CaIn2As2 (P2/m) by ML-r²SCAN+rVV10 -> phonon band center 138 cm^-1
RbAc2I3NF (P21/c) by ML-r²SCAN+rVV10 -> phonon band center 137 cm^-1
ZnInGaSSe3 (P1) by ML-r²SCAN+rVV10 -> phonon band center 166 cm^-1
CsNaNH (P3m1) by ML-r²SCAN+rVV10 -> phonon band center 458 cm^-1
VMoTeSeS2 (C2/m) by ML-r²SCAN+rVV10 -> phonon band center 219 cm^-1
LiPrBaSe3 (P-1) by ML-r²SCAN+rVV10 -> phonon band center 146 cm^-1
La2NiSb2O8F5 (C2) by ML-r²SCAN+U -> phonon band center 321 cm^-1
Rb2Gd4Ag4Se9 (C2/m) by ML-r2SCAN -> phonon band center 108 cm^-1
Sr2MgZrTe5 (Pm) by ML-r²SCAN+rVV10 -> phonon band center 113 cm^-1
Mg8SeS3O4 (P-62m) by ML-r2SCAN -> phonon band center 293 cm^-1
BaCo(PO4)2 (R-3) by ML-r²SCAN+U -> phonon band center 479 cm^-1
Ba2Li2ZnTeO7 (P21/c) by ML-r2SCAN -> phonon band center 331 cm^-1
CaHf(SeO4)3 (R3c) by ML-r2SCAN -> phonon band center 400 cm^-1
SrCrF5 (P212121) by ML-r²SCAN+U -> phonon band center 286 cm^-1
lanthanum metaborate (C2) by ML-r2SCAN -> phonon band center 601 cm^-1
ruthenium diphosphide (Pnnm) by ML-r2SCAN -> phonon band center 308 cm^-1
Zr3TeO8 (P21) by ML-r2SCAN -> phonon band center 351 cm^-1
Ta5Ge (Pnna) by ML-r2SCAN -> phonon band center 141 cm^-1
Ca2MnFeO5 (Pnma) by ML-r²SCAN+U -> phonon band center 332 cm^-1
B2Si2O7 (C2/c) by ML-r2SCAN -> phonon band center 634 cm^-1
gadolinium oxyselenide (P-3m1) by ML-r2SCAN -> phonon band center 238 cm^-1
W2OF8 (P1) by ML-r²SCAN+U+rVV10 -> phonon band center 314 cm^-1
CuF2 (Pa-3) by ML-r2SCAN -> phonon band center 266 cm^-1
K2NbCrMoAsO10 (P42nm) by ML-r²SCAN+U -> phonon band center 368 cm^-1
Sr3ZrC6 (P21/m) by ML-r2SCAN -> phonon band center 413 cm^-1
SrRuSi4O10 (P4/ncc) by ML-r²SCAN+U -> phonon band center 493 cm^-1
vanadium dihydride (Fm-3m) by ML-r2SCAN -> phonon band center 853 cm^-1
SnRhPd3 (P-31m) by ML-r²SCAN+rVV10 -> phonon band center 137 cm^-1
CaNiMo2O8 (R-3) by ML-r²SCAN+U -> phonon band center 374 cm^-1
Ti2SiGeAu2 (P63/mmc) by ML-r2SCAN -> phonon band center 173 cm^-1
Dy2CoB8O16 (Cm) by ML-r2SCAN -> phonon band center 619 cm^-1
Sn5Te7 (C2/m) by ML-r²SCAN+rVV10 -> phonon band center 86 cm^-1